{"formula": "WMgNaN₃", "sg": "C2/m, #12", "xc": "ML-r²SCAN", "electron band mass [m0]": 1.12}
{"formula": "ScPaSr₂As₄", "sg": "P2/m, #10", "xc": "ML-r²SCAN+rVV10", "electron band mass [m0]": 0.47}
{"formula": "Rb4MgMoN4", "sg": "C222", "xc": "ML-r²SCAN", "electron band mass [m0]": 0.87}
{"formula": "FeN₂H₆Se₄", "sg": "P2₁, #4", "xc": "ML-r²SCAN+rVV10", "electron band mass [m0]": 1.59}